A fitted model's guesses (not simulated directly).

Li$_{2}$VCl$_{5}$·Rb$_{2}$O (space group P$\bar{1}$, no. 2) was studied in ML-r²SCAN+U, where its formation enthalpy equals -2.08 eV atom⁻¹.
Within ML-HSE06 hybrid DFT, Co6Ir3PdO21 (space group P-3m1) is found to have a predicted E$_{gap}$ of 0.00 eV.